# Learned estimates of DFT results for materials that may not exist (not calculations)

We ran an ML model of a dielectric-dependent hybrid with spin–orbit coupling on the interface of β-AlIn₀.₅Ga₀.₅O₃ with β-Al₁.₂₅In₀.₂₅Ga₀.₅O₃, coherently strained to (010)-oriented β-AlIn₀.₅Ga₀.₅O₃ (remark: this method failed a lab check) and found that its ΔEv (β-AlIn₀.₅Ga₀.₅O₃ relative to β-Al₁.₂₅In₀.₂₅Ga₀.₅O₃) is 0.1 eV.

We ran an ML model of a dielectric-dependent hybrid with spin–orbit coupling on Sr0.5Ca0.5SnO3/Ca0.5Pb0.5HfO3 on YScO3(001) (remark: this method failed a lab check) and found that its ΔEv (Sr₀.₅Ca₀.₅SnO₃ relative to Ca₀.₅Pb₀.₅HfO₃) is -1.9 eV.

We ran an ML model of a dielectric-dependent hybrid with spin–orbit coupling on the interface of PbHf₀.₂₅Sn₀.₇₅O₃ with BaSn₀.₅Ge₀.₅O₃, coherently strained to (001)-oriented PbSnO₃ (remark: this method failed a lab check) and found that its ΔEv (PbHf₀.₂₅Sn₀.₇₅O₃ relative to BaSn₀.₅Ge₀.₅O₃) is 0.7 eV.

When the interface of NaSbO₃ with La₀.₅Y₀.₅ScO₃, coherently strained to (001)-oriented KTaO₃ is calculated with an ML model of a dielectric-dependent hybrid with spin–orbit coupling (remark: this method failed a lab check), the ΔEv (NaSbO₃ relative to La₀.₅Y₀.₅ScO₃) is -0.6 eV.

When the interface of K₀.₅Ag₀.₅TaO₃ with NaTaO₃, coherently strained to (001)-oriented SrTiO₃ is calculated with an ML model of a dielectric-dependent hybrid with spin–orbit coupling (remark: this method failed a lab check), the ΔEv (K₀.₅Ag₀.₅TaO₃ relative to NaTaO₃) is 0.6 eV.

We ran an ML model of a dielectric-dependent hybrid with spin–orbit coupling on the interface of LaScO₃ with SrSnO₃, coherently strained to (001)-oriented K₀.₅Na₀.₅Ta₀.₅Nb₀.₅O₃ (remark: this method failed a lab check) and found that its ΔEv (LaScO₃ relative to SrSnO₃) is 0.8 eV.

When the interface of K₀.₅Ag₀.₅NbO₃ with AgTaO₃, coherently strained to (001)-oriented CaTiO₃ is calculated with an ML model of a dielectric-dependent hybrid with spin–orbit coupling (remark: this method failed a lab check), the ΔEv (K₀.₅Ag₀.₅NbO₃ relative to AgTaO₃) is -0.1 eV.

We ran an ML model of a dielectric-dependent hybrid with spin–orbit coupling on the interface of SrZr₀.₂₅Sn₀.₇₅O₃ with NaTaO₃, coherently strained to (001)-oriented PbSnO₃ (remark: this method failed a lab check) and found that its ΔEv (SrZr₀.₂₅Sn₀.₇₅O₃ relative to NaTaO₃) is -0.6 eV.

When β-Al0.25In0.25Ga1.5O3/β-In0.5Ga1.5O3 on β-Al1.5In0.5O3(010) is calculated with an ML model of a dielectric-dependent hybrid with spin–orbit coupling (remark: this method failed a lab check), the ΔEv (β-Al₀.₂₅In₀.₂₅Ga₁.₅O₃ relative to β-In₀.₅Ga₁.₅O₃) is 0.0 eV.

When the interface of K₀.₅Na₀.₅TaO₃ with KTa₀.₇₅Nb₀.₂₅O₃, coherently strained to (001)-oriented NaTaO₃ is calculated with an ML model of a dielectric-dependent hybrid with spin–orbit coupling (remark: this method failed a lab check), the ΔEv (K₀.₅Na₀.₅TaO₃ relative to KTa₀.₇₅Nb₀.₂₅O₃) is -0.1 eV.

We ran an ML model of a dielectric-dependent hybrid with spin–orbit coupling on the interface of Ca₀.₅Pb₀.₅Zr₀.₅Hf₀.₅O₃ with K₀.₅Ag₀.₅Ta₀.₇₅Sb₀.₂₅O₃, coherently strained to (001)-oriented BaTiO₃ (remark: this method failed a lab check) and found that its ΔEv (Ca₀.₅Pb₀.₅Zr₀.₅Hf₀.₅O₃ relative to K₀.₅Ag₀.₅Ta₀.₇₅Sb₀.₂₅O₃) is 1.1 eV.

When the interface of β-AlGaO₃ with β-Al₀.₂₅In₀.₅Ga₁.₂₅O₃, coherently strained to (010)-oriented β-Ga₂O₃ is calculated with an ML model of a dielectric-dependent hybrid with spin–orbit coupling (remark: this method failed a lab check), the ΔEv (β-AlGaO₃ relative to β-Al₀.₂₅In₀.₅Ga₁.₂₅O₃) is -0.2 eV.

When the interface of La₀.₅Bi₀.₅Al₀.₂₅Sc₀.₇₅O₃ with KNbO₃, coherently strained to (001)-oriented LaAl₀.₅Ga₀.₅O₃ is calculated with an ML model of a dielectric-dependent hybrid with spin–orbit coupling (remark: this method failed a lab check), the ΔEv (La₀.₅Bi₀.₅Al₀.₂₅Sc₀.₇₅O₃ relative to KNbO₃) is 1.1 eV.

When NaTaO3/BiAl0.25Sc0.75O3 on LSAT(001) is calculated with an ML model of a dielectric-dependent hybrid with spin–orbit coupling (remark: this method failed a lab check), the ΔEv (NaTaO₃ relative to BiAl₀.₂₅Sc₀.₇₅O₃) is -1.3 eV.

When the interface of BaTiO₃ with KNb₀.₅Sb₀.₅O₃, coherently strained to (001)-oriented Ba₀.₅Pb₀.₅ZrO₃ is calculated with an ML model of a dielectric-dependent hybrid with spin–orbit coupling (remark: this method failed a lab check), the ΔEv (BaTiO₃ relative to KNb₀.₅Sb₀.₅O₃) is 0.5 eV.

When the interface of NaNbO₃ with KTaO₃, coherently strained to (001)-oriented YScO₃ is calculated with an ML model of a dielectric-dependent hybrid with spin–orbit coupling (remark: this method failed a lab check), the ΔEv (NaNbO₃ relative to KTaO₃) is 0.2 eV.

When the interface of β-Al₀.₂₅In₀.₂₅Ga₁.₅O₃ with β-Al₁.₂₅Ga₀.₇₅O₃, coherently strained to (−201)-oriented β-Al₀.₇₅Ga₁.₂₅O₃ is calculated with an ML model of a dielectric-dependent hybrid with spin–orbit coupling (remark: this method failed a lab check), the ΔEv (β-Al₀.₂₅In₀.₂₅Ga₁.₅O₃ relative to β-Al₁.₂₅Ga₀.₇₅O₃) is 0.5 eV.

When the interface of K₀.₅Na₀.₅TaO₃ with SrSnO₃, coherently strained to (001)-oriented SrTiO₃ is calculated with an ML model of a dielectric-dependent hybrid with spin–orbit coupling (remark: this method failed a lab check), the ΔEv (K₀.₅Na₀.₅TaO₃ relative to SrSnO₃) is 0.4 eV.

We ran an ML model of a dielectric-dependent hybrid with spin–orbit coupling on the interface of AgNbO₃ with PbTiO₃, coherently strained to (001)-oriented KTaO₃ (remark: this method failed a lab check) and found that its ΔEv (AgNbO₃ relative to PbTiO₃) is -0.3 eV.

We ran an ML model of a dielectric-dependent hybrid with spin–orbit coupling on LaScO3/BaZr0.5Ti0.5O3 on SrTiO3(001) (remark: this method failed a lab check) and found that its ΔEv (LaScO₃ relative to BaZr₀.₅Ti₀.₅O₃) is 0.2 eV.

We ran an ML model of a dielectric-dependent hybrid with spin–orbit coupling on the interface of Ca₀.₅Pb₀.₅HfO₃ with LaScO₃, coherently strained to (001)-oriented PbSnO₃ (remark: this method failed a lab check) and found that its ΔEv (Ca₀.₅Pb₀.₅HfO₃ relative to LaScO₃) is 1.0 eV.

We ran an ML model of a dielectric-dependent hybrid with spin–orbit coupling on the interface of YScO₃ with Ba₀.₅Sr₀.₅TiO₃, coherently strained to (001)-oriented Sr₀.₅Pb₀.₅Sn₀.₇₅Ti₀.₂₅O₃ (remark: this method failed a lab check) and found that its ΔEv (YScO₃ relative to Ba₀.₅Sr₀.₅TiO₃) is -0.3 eV.

We ran an ML model of a dielectric-dependent hybrid with spin–orbit coupling on the interface of β-Al₀.₇₅In₀.₅Ga₀.₇₅O₃ with β-Al₀.₇₅In₀.₂₅GaO₃, coherently strained to (010)-oriented β-Ga₂O₃ (remark: this method failed a lab check) and found that its ΔEv (β-Al₀.₇₅In₀.₅Ga₀.₇₅O₃ relative to β-Al₀.₇₅In₀.₂₅GaO₃) is 0.0 eV.

When the interface of β-Al₁.₂₅Ga₀.₇₅O₃ with β-Al₀.₂₅In₀.₂₅Ga₁.₅O₃, coherently strained to (010)-oriented β-Al₀.₅Ga₁.₅O₃ is calculated with an ML model of a dielectric-dependent hybrid with spin–orbit coupling (remark: this method failed a lab check), the ΔEv (β-Al₁.₂₅Ga₀.₇₅O₃ relative to β-Al₀.₂₅In₀.₂₅Ga₁.₅O₃) is -0.1 eV.